Learned estimates of DFT results (not calculations)

| crystal | space group | case | functional | remark | result |
|---|---|---|---|---|---|
| CeZr2CRu2 | Cmcm | - | ML-r²SCAN | - | estimated bandgap 0.0 eV |
| Co$_{12}$Mg$_2$P$_7$ | P$\bar{6}$, No. 174 | (21$\bar{3}$0) facet | an ML model of the study of adsorption in HSE06 (starting from r²SCAN's structures) | - | adsorption energy E$_{ads}$ of H at the HSE06 level -1.0 eV |
| In$_2$CoHf | Cmcm, No. 63 | (010) facet | ML-RPBE | - | sulfur adsorption energy calculated with the RPBE functional -1.7 eV |
| ordered Hg$_{0.2}$Cd$_{0.8}$S | I$\bar{4}$, No. 82 | (120) facet | ML-r²SCAN | - | ionisation energy 6.2 eV |
| AgHf$_2$Y$_2$LiTe$_8$ | P2/m, No. 10 | - | ML-r²SCAN and r²SCAN+rVV10 | - | total (electronic + ionic) dielectric constant 23 |
| AlGaAs (Al content 81.25%)/InAsP (P content 81.25%) heterojunction (substrate: Al$_{0.8125}$Ga$_{0.1875}$As(001)) | - | - | ML-HSE06 + spin-orbit coupling | this method failed a lab check | band offset CBM(InAs$_{0.1875}$P$_{0.8125}$) − CBM(Al$_{0.8125}$Ga$_{0.1875}$As) -0.5 eV |
| Pt$_3$Sn(111)–1L PbI$_2$ interface | - | - | ML-r²SCAN+rVV10 with HSE06 band edges | this method failed a lab check | barrier height Φ$_{Bn}$ 0.6 eV |
| Fe$_2$YTe$_4$ | R$\bar{3}$m, No. 166 | - | ML-r²SCAN | - | plasma frequency 1.5 eV |
| a-Hf$_{0.77}$Al$_{0.18}$Zr$_{0.05}$O$_{1.14}$N$_{0.51}$ | - | - | ML-r²SCAN | a learned potential made the glass | ε$_s$ 21 |
| Na5LaS4 | Immm | (011) surface | ML-r²SCAN | - | ionisation energy 4.2 eV |
| IrCa$_2$Ba$_3$ | P$\bar{1}$, No. 2 | - | ML-r²SCAN+rVV10 | - | plasma frequency 1.7 eV |
| RbCa5Zn3H17 | C2/c | - | ML-r²SCAN | - | electronic part of the relative permittivity at the r²SCAN level 3.8 |
| amorphous Si$_{0.97}$Ti$_{0.03}$O$_x$N$_y$ (N/(N+O) = 0.12) | - | - | ML-r²SCAN | a learned potential made the glass | ΔE$_{form}$ -2.6 eV atom⁻¹ |
| Al$_2$MoTi$_5$ | Amm2, No. 38 | (100) facet | ML-r²SCAN | - | surface energy per unit area 2.0 J/m² |
| Rh2PdGa3 | P4/mmm | - | ML-r²SCAN | - | plasma frequency 5.3 eV |
| NbB/GaSb(110) Schottky contact | - | - | ML-r²SCAN | - | interfacial energy γ 1.5 J/m² |